Compound	Space group	System	Functional	Remark	Result
orthorhombic Y-Pt compound Y₂Pt₃(010) surface	Cmce	-	ML-r2SCAN	-	work function Φ 3.6 eV
tetragonal francium indium hydride (FrInH₄)	I4₁/amd	-	ML-r2SCAN	-	electron effective mass m* 0.6 m_e
orthorhombic Zn₂SbN₃ (zinc antimony nitride)	Cmc2₁	-	ML-HSE06+D3	-	estimated band gap 1.7 eV
orthorhombic cesium tin germanide (Cs₄SnGe₈)	Pmn2₁	(101) facet	ML-r2SCAN	-	ionization energy 3.0 eV
trigonal calcium manganese molybdenum oxide (Ca₃MnMo₂O₉)	P3̄m1	at a temperature of 300 K	ML-r2SCAN+U	-	isotopically pure κ_ph 4 W m⁻¹ K⁻¹
Zr3B2CS2	P3m1	(01-13) surface	ML-RPBE	-	CO adsorption energy (RPBE) -1.4 eV
monolayer MoSe2 on Pd(100)	-	-	ML-r2SCAN+rVV10	-	unrelaxed work of adhesion 1.5 J/m²
monoclinic titanium nickel arsenide (Ti₂NiAs)	P2₁/m	-	ML-r2SCAN	-	Drude plasma energy ħΩ_p 2.8 eV
rhombohedral NaScO₂(0001) grown on hexagonal InN(112̄0)	-	-	ML-r2SCAN+rVV10 with HSE06 band edges	-	hole barrier from NaScO₂ into InN -0.2 eV
amorphous Ge19Nb52Se29	-	-	ML-r2SCAN	a learned potential made the glass	static dielectric constant ε_0 18
monoclinic CoLa₂PN	P2₁/m	-	ML-r2SCAN	-	resistivity ρ at 300 K 119 μΩ cm
orthorhombic Co-Ba-Al compound Co₅BaAl₂	Cmmm	-	ML-r2SCAN	-	Drude plasma energy ħΩ_p 3.4 eV
Os(0001)/PbWO₄(101) (scheelite structure) stack	-	-	ML-r2SCAN+rVV10	this method failed a lab check	separation work 0.8 J/m²
triclinic SnCa₂SiO₄I₂	P1̄	-	ML-HSE06	-	estimated band gap 4.2 eV
Ba4W3TeO16	P-4	Zn on W's site	ML-DD-RSH-CAM	further charges may be stable	acceptor level (0/-1) above E_v 3.1 eV
P63/mmc Re(0001) on P-3m1 SnS2(0001)	-	-	ML-r2SCAN+rVV10 with HSE06 band edges	this method failed a lab check	n-type SBH 0.7 eV
orthorhombic Ga₂ZnGeN₄	Cmc2₁	temperature: 300	ML-r2SCAN+rVV10	-	isotropic average of the lattice thermal conductivity tensor at 300 K without isotopic disorder (phonon Boltzmann equation, r2SCAN meta-GGA) 105 W m⁻¹ K⁻¹
P63/mmc Tm(10-10) on P63/mmc Na3P(0001)	-	-	ML-r2SCAN+rVV10	this method failed a lab check	ideal work of separation (W_sep) 0.9 J/m²
amorphous Al66Hf21Zr13 oxide	-	-	ML-r2SCAN with HSE06's shift	a learned potential made the glass; this method failed a lab check	estimated Tauc gap 5.6 eV
amorphous Si₂₈.₈Nb₃.₉O₆₇.₃	-	-	ML-r2SCAN+rVV10	a learned potential made the glass	Young modulus 62 GPa
monoclinic Dy₂GeO₅	C2/c	-	ML-HSE06	-	static dielectric constant κ 11
tetragonal Zn₂Ca₄Te₃S₃	P4̄m2	-	ML-r2SCAN	-	ΔE_f -1.6 eV atom⁻¹
tetragonal ZnAg₂SiTe₄	I4̄	point defect Nd_Te	ML-r2SCAN+rVV10 with HSE06 band edges	further charges may be stable; 4f levels left out	acceptor level (0/-1) above E_v 0.8 eV
Os2IrB6	Pmmn	-	ML-r2SCAN	-	modulus of rigidity 194 GPa
orthorhombic sodium neodymium zinc sulfide (NaNdZnS₃)	Cmcm	-	ML-r2SCAN and r2SCAN+rVV10	-	static dielectric constant κ 14
O-terminated diamond(001)–V₅Si₃ interface	-	-	ML-r2SCAN	-	energy per unit interface area -2.5 J/m²
β-Al0.75Ga1.25O3/β-In0.25Ga1.75O3 on β-Al0.5Ga1.5O3(001)	-	-	an ML model of a dielectric-dependent hybrid + spin-orbit coupling	this method failed a lab check	hole barrier from β-Al₀.₇₅Ga₁.₂₅O₃ into β-In₀.₂₅Ga₁.₇₅O₃ -0.1 eV
monoclinic ScMg₂SbO₆	P2₁/c	-	ML-r2SCAN+rVV10	-	modulus of rigidity 99 GPa
amorphous B41In30Ge29 oxide	-	-	ML-r2SCAN	a learned potential made the glass	static dielectric constant ε_0 8
bilayer of Nb₂AgS₄	-	-	ML-r2SCAN+rVV10	this method failed a lab check	work of adhesion (W_ad) 0.41 J/m²
tetragonal Ag₂SrGeS₄	I4̄2m	-	ML-r2SCAN	without LO-TO splitting	ω_max(Γ) 388 cm⁻¹
Ce3YAu8In4	R-3m	(01-15) surface	ML-r2SCAN	-	work function Φ 3.6 eV